Task: estimate the ML-DFT-r2SCAN result for a (001)-oriented Cu2CdGeO4 surface in No. 13.
Answer: ionization energy 4.71 eV

Task: estimate the ML-r2SCAN+rVV10 with HSE06 band edges result for a Fe(110)/ZnWO4(010) stack.
Answer: Φ_Bn 0.44 eV

Q: What does ML-DFT-r2SCAN give for Ni84Zr10N6 glass (remark: a learned potential made the glass; the modulus is about 15% above a fully relaxed glass's)?
A: The modulus of elasticity in tension is 123 GPa.

Q: What does ML-r2SCAN+rVV10 give for amorphous Sb34S66 (remark: a learned potential made the glass)?
A: The modulus of elasticity in tension is 19.6 GPa.

Task: estimate the ML-DFT-HSE06 result for the (111) surface of Lu2ZrO5 in P21/c (from the bulk band edges).
Answer: ionization energy 7.24 eV

Q: What does ML-r2SCAN+rVV10 with HSE06 band edges give for orthorhombic Ca3Ti2O7(100) contacted by tetragonal FePt(001) (remark: this method failed a lab check)?
A: The Φ_Bn is 0.30 eV.

Task: estimate the ML-HSE06+SOC result for In0.375Ga0.625As0.8125Sb0.1875/Hg0.5Zn0.5Se on InP(001) (remark: this method failed a lab check).
Answer: valence-band offset (In0.375Ga0.625As0.8125Sb0.1875 minus Hg0.5Zn0.5Se) 0.65 eV

Q: What does an ML model of the study of a defect (r2SCAN, against HSE06's band edges) give for Si_Al in MgAl2C2 in No. 164 (remark: further charges may be stable)?
A: The defect formation energy (DFE) with E_F at the center of the band gap, under defect-favoring growth conditions is 0.61 eV.

Q: What does ML-DFT-r2SCAN give for a (001)-oriented PdSO4 surface in No. 15 (from the bulk band edges)?
A: The ionization energy is 7.31 eV.

Task: estimate the ML-DFT-r2SCAN result for Re2Te7 in No. 14.
Answer: predicted E_gap 0.44 eV

Q: What does ML-r2SCAN+rVV10 give for FrAuSiS3 in No. 20 (at 300 K)?
A: The lattice thermal conductivity κ_pure of isotopically pure material is 0.80 W/(m K).

Task: estimate the ML-r2SCAN+U result for Na3Al(O2)3 in P6322.
Answer: formation energy -1.51 eV/atom

Task: estimate the ML-r2SCAN+rVV10 result for Te58Ga36Ge6 glass (remark: a learned potential made the glass).
Answer: modulus of elasticity in tension 30.2 GPa

Task: estimate the ML-r2SCAN+rVV10 with HSE06 band edges result for trigonal CaZn2P2(0001)/tetragonal AgInSe2(110).
Answer: valence-band offset (CaZn2P2 minus AgInSe2) 0.50 eV

Q: What does an ML model of a learned potential give for La2O3-SiO2-TiO2 glass (molar ratio 38.9:51.4:9.7)?
A: The ρ is 4.90 g/cm3.

Task: estimate the ML-r2SCAN+rVV10 with HSE06 band edges result for C_Sb in Sb2Se3 in No. 12 (remark: further charges may be stable).
Answer: acceptor ionization energy (-1/0) 0.09 eV

Task: estimate the ML-DFT-r2SCAN result for TiO2-SiO2-HfO2-La2O3 glass (molar ratio 68.4:20.4:9.2:2) (remark: a learned potential made the glass).
Answer: ε(0) 19.7

Q: What does ML-DFT-HSE06 give for Lu2WS7 in R-3?
A: The ε_∞ is 7.11.

Q: What does ML-DFT-HSE06 give for Na5AuF6 in C2/m?
A: The predicted E_gap is 4.21 eV.

Task: estimate the ML-r2SCAN+rVV10 result for Cs5Rb3PtI6Cl6 in No. 141.
Answer: valence-band hole effective mass 3.6 m_e

Q: What does ML-r2SCAN+rVV10 give for monolayer α-In2Se3 (tetrahedral In down) on W(111)?
A: The unrelaxed work of adhesion is 4.83 J/m2.

Task: estimate the ML-r2SCAN+rVV10 result for La2O3-Nb2O5 glass (molar ratio 68:32) (remark: a learned potential made the glass).
Answer: modulus of elasticity in tension 79 GPa

Q: What does ML-r2SCAN with HSE06 band edges give for the ErH2/α-Ga2O3(0001) interface (remark: this method failed a lab check; 4f levels left out)?
A: The Φ_Bn is -0.02 eV.

Q: What does ML-DFT-r2SCAN give for a-SiO2/VO_x/a-HfO2 (3.6×10¹⁴ V atoms/cm² in the interlayer) (remark: a learned potential made the glass; this method failed a lab check; the HfO2 is largely crystalline)?
A: The change in threshold voltage is -0.233 V.

Task: estimate the ML-r2SCAN+rVV10 result for Te48Ge44As8 glass (remark: a learned potential made the glass).
Answer: modulus of elasticity in tension 28.6 GPa

Task: estimate the ML-DFT-r2SCAN result for CoGa on amorphous Al2O3 (remark: a learned potential made the glass).
Answer: unrelaxed W_sep 0.75 J/m2

Q: What does ML-DFT-r2SCAN give for BaAl2GeSe4S2 in P1?
A: The valence-band hole effective mass is 1.37 m_e.

Q: What does ML-r2SCAN with HSE06 band edges give for V_O in Mg5ZnO6 in No. 12 (remark: further charges may be stable)?
A: The (0/+1) CTL above the VBM is 3.21 eV.

Task: estimate the ML-DFT-r2SCAN result for the PtSn4/AlGaSb2(001) interface.
Answer: γ_int 0.45 J/m2

Task: estimate the ML-r2SCAN+rVV10 result for CaCu2SnS4 in No. 152.
Answer: bulk modulus K 64 GPa

Q: What does ML-r2SCAN+rVV10 with HSE06 band edges give for a NiAl(110)/YVO4(100) stack?
A: The Φ_Bn is 0.31 eV.

Q: What does ML-DFT-r2SCAN give for VNi12Si3 in P3m1?
A: The predicted E_gap is 0.00 eV.